The ML-estimated highest phonon frequency of Cr3Te3As8 (room temperature) is 298 cm^-1.